# Output of a DFT surrogate for materials that may not exist (not simulated directly)

| Compound | Space group | Case | Theory | Remark | Result |
|---|---|---|---|---|---|
| Cu2CdSiTe4(001) (I-42m) covered by Na(100) (Im-3m) | - | - | ML-r²SCAN+rVV10 | - | shortest nearest-neighbour distance across the interface 2.85 Å |
| Ca-Pd-Al compound CaPd2Al3 | No. 191 | - | ML-DFT (r2SCAN) | - | interband contribution to ε_2 at 1.25 eV 24.0 |
| Sr-Pd-Zn compound Sr2PdZn | No. 160 | - | ML-r²SCAN+rVV10 | - | interband contribution to ε_2 at 1 eV 20.4 |
| P-1 HfZrO4(101) [baddeleyite (-101)] on R-3m NaHoS2(0001) | - | - | ML-r²SCAN+rVV10 with HSE06 band edges | 4f levels left out | conduction-band offset (HfZrO4 minus NaHoS2) 0.10 eV |
| palladium fluoride Pd5F | No. 12 | - | ML-DFT (r2SCAN) | - | R at λ = 633 nm 63.0 % |
| Na4Ba2SnAs4 | Immm | - | ML-r²SCAN + SOC | - | valence-band spin-splitting constant 0.0000 eV Å |
| Y-Fe-Ga-Sn compound Y2Fe4GaSn3 | No. 10 | - | ML-DFT (r2SCAN) | - | T_lum (film thickness 10 nm) 31.7 % |
| copper magnesium gallium selenide CuMg2GaSe4 | No. 121 | substitutional N on the Se site, in the growth regime where the defect forms most readily | ML-r²SCAN with HSE06 band edges | further charges may be stable | E_f(q = -1, E_F = E_VBM) 3.26 eV |
| BaAl(ScO3)F2 | P-62c | - | ML-DD-r²SCANH with spin-orbit coupling | - | DD-r²SCANH E_g(min. direct) − E_g(fundamental) 0.062 eV |
| cesium zinc selenide Cs2ZnSe2 | No. 72 | - | ML-r²SCAN + SOC | - | spin splitting Δ_CB 0.0 meV |
| Ho-Be compound HoBe13 | No. 226 | - | ML-DFT (r2SCAN) | - | N(E_F) 0.177 per eV per atom |
| Br4 I2 Se1 Tl2 | No. 87 | - | ML-r²SCAN+rVV10 | - | effective mass of holes in the c direction 0.84 mₑ |
| Mg-Rh-Ga compound Mg2RhGa6 | No. 164 | - | ML-DFT (r2SCAN) | - | ρ_calc 6.10 g cm⁻³ |
| La-Pd-Al compound La2Pd7Al12 | No. 174 | - | ML-DFT (r2SCAN) | - | lowest plasma frequency ω_p 2.01 eV |
| potassium thallium molybdenum oxide KTlMo2O8 | No. 147 | - | ML-r²SCAN+U | - | energy separation to the next conduction band of the same spin 0.74 eV |
| Cd2 Ge1 Sb2 Sn1 Te8 | No. 63 | - | ML-r²SCAN+rVV10 | - | R at λ = 633 nm 60.9 % |
| Sr3NiBi3 | C2/m | - | ML-DFT (r2SCAN) | - | ρ_0λ along the best axis 28.1 ×10⁻¹⁶ Ω m² |
| MnTaF6 | R-3 | - | ML-r²SCAN shifted to the HSE06 gap | - | optical anisotropy Δn (589 nm) 0.0093 |
| Mg5ZrTi4O15 | P4/mmm | - | ML-DFT (r2SCAN) | - | m_n* parallel to the (001) plane 0.87 mₑ |
| Bi8 Ge24 N15 Ti5 V1 | No. 8 | - | ML-DFT (r2SCAN) | - | cohesive energy of the solid 4.27 eV/atom |
| yttrium gold germanide Y4AuGe8 | No. 25 | - | ML-DFT (r2SCAN) | - | transverse speed of sound 2.69 km/s |
| Sr-Pt-Zn compound Sr3PtZn | No. 64 | - | ML-DFT (r2SCAN) | - | imaginary permittivity ε″ at 633 nm 8.6 |
| strontium neptunium selenide SrNpSe2 | No. 122 | - | ML-DFT (r2SCAN) | - | modulus of elasticity 67 GPa |
| Bi1 In1 Si4 | No. 11 | - | ML-DFT (r2SCAN) | - | C66 33.9 GPa |
| Cl3 Cs2 F4 Ho1 Li2 | No. 4 | - | ML-DFT (r2SCAN) | 4f levels left out | predicted band gap with SOC 6.21 eV |
| K1 N3 O3 | No. 70 | - | ML-DFT (r2SCAN) | - | effective mass of holes in the c direction 13.7 mₑ |
| La3IrSn3Ge2 | P-62m | - | ML-DFT (r2SCAN) | - | R at the reflectance dip 48.7 % |
| Hf-Ru-Rh compound Hf2Ru3Rh3 | No. 47 | - | ML-DFT (r2SCAN) | - | R at λ = 650 nm 68.9 % |
| Pd9Cu2Sb | P4/mmm | - | ML-DFT (r2SCAN) | - | volume-normalised absorption cross-section of a small spherical particle in water over 400–700 nm 16.7 μm²/μm³ |
| Al3 O12 Sr2 Ta1 Y2 | No. 1 | at a temperature of 300 K | ML-DFT (r2SCAN) | - | percentage of lattice thermal conductivity from wave-like tunnelling 14.1 |
| PdPt3I4Br3Cl | R3m | - | ML-r²SCAN+rVV10 | - | predicted band gap with SOC 0.58 eV |
| Sc-Ir-Ag compound Sc2Ir5Ag | No. 55 | - | ML-DFT (r2SCAN) | - | lowest principal unscreened plasma frequency 3.55 eV |